{"formula": "triclinic Ga7FeO12", "sg": "P-1", "case": "Ga-on-Fe antisite, in the growth limit that most favours this defect", "xc": "ML-r2SCAN with HSE06 band edges", "remark": "further charges may be stable", "formation energy (EF = Eg/2) [eV]": 0.19}
{"formula": "triclinic Rb2GeSe3", "sg": "P-1", "case": "Se-on-Ge antisite, in the growth limit that most favours this defect", "xc": "ML-r2SCAN+rVV10 with HSE06 band edges", "remark": "further charges may be stable", "formation energy (EF = Eg/2) [eV]": 0.93}
{"formula": "GaSc3P4", "sg": "P-43m", "case": "interstitial P, in the growth that favours it most", "xc": "ML-r2SCAN with HSE06 band edges", "remark": "further charges may be stable", "formation energy (EF = Eg/2) [eV]": 1.75}
{"formula": "tetragonal ClMg2AlSe4", "sg": "I-42m", "case": "Cl-on-Mg antisite, in the growth limit that most favours this defect", "xc": "ML-r2SCAN with HSE06 band edges", "remark": "further charges may be stable", "formation energy (EF = Eg/2) [eV]": 1.33}